Fe₆Co₆Cu₅ (Pm3̄m); ML-r²SCAN; smallest principal value of unscreened ħω_p: 6.00 eV
RhAu2Sn4 (C2/m); ML-r²SCAN; hyperbolic window width: 0.000 eV
BiNiGa4 (Cmcm); ML-r²SCAN; Re εr at 633 nm wavelength: -15.6
RbCoInCl₆ (C2); ML-r2SCAN+U+rVV10; VB1–VB2 splitting in the spin channel of the VBM: 0.014 eV
BiGaSe₂ (Imm2); ML-r²SCAN; mean phonon frequency: 119 1/cm
Co₃Pd₇ (C2/m), (100) slab; ML-r²SCAN; average surface stress (fxx + fyy)/2 (positive in tension): 1.63 N/m
NiAg₂Zn₁₀ (Fmmm); ML-r²SCAN; reflectivity (633 nm): 70.1 %
VWReB₆ (R3̄m); ML-r2SCAN+rVV10; net magnetization: 0.009 T